ML-r2SCAN with HSE06's shift gives amorphous Ge15Te67Se18 (remark: a learned potential made the glass; this method failed a lab check) an estimated optical band gap Eg from the Tauc plot of 0.71 eV. ML-DFT-r2SCAN gives Au₂Pt₂Zn₁₉Y₂Sr₂ (space group Pmma) an unscreened plasma frequency of 3.95 eV. ML-DFT-r2SCAN gives Zn₂Co₅Ca₄ (space group P2/m) an unscreened plasma frequency of 2.77 eV. ML-DFT-r2SCAN gives Hg₄Ti₉Zr₃C₄N₄ (space group R3) an estimated VBM–CBM gap of 0.00 eV. ML-DD-RSH-CAM predicts that a Sr self-interstitial in SrSbSe₃F (space group P2₁/c) (remark: further charges may be stable) has a (0/−) level relative to the valence band maximum of 1.98 eV. ML-r2SCAN with HSE06's shift predicts that a-Ga₂₇S₆Se₆₇ (remark: a learned potential made the glass; this method failed a lab check) has an estimated optical band gap Eg from the Tauc plot of 1.45 eV. ML-r2SCAN with HSE06 band edges gives a vacancy on the F sublattice in TaBaF₇ (space group P2₁/m) (remark: further charges may be stable) a (0/−) level relative to the valence band maximum of 7.79 eV. ML-r2SCAN+rVV10 with HSE06 band edges gives a vacancy on the Te sublattice in CdAg₂SiTeO₃ (space group Cm) (growth conditions giving the lowest defect formation energy) (remark: further charges may be stable) a midgap formation energy of 1.30 eV. ML-r2SCAN+U gives Lu2ZnMnAl2O6 (space group Pc) a shear elastic modulus of 68 GPa. an ML model of a dielectric-dependent hybrid + spin-orbit coupling gives the AgNbO₃/La₀.₅Bi₀.₅Sc₀.₅In₀.₅O₃ heterojunction on CaTiO₃(001) (remark: this method failed a lab check) a CBO (La₀.₅Bi₀.₅Sc₀.₅In₀.₅O₃ − AgNbO₃) of 1.79 eV. ML-r2SCAN+rVV10 gives Pd₂SI₂ (space group I4₁/amd) an estimated VBM–CBM gap of 0.79 eV. ML-r2SCAN+rVV10 gives a-SiGeOxNy (Si:Ge = 79:21, O:N = 44:56) (remark: a learned potential made the glass) an elastic modulus of 159 GPa.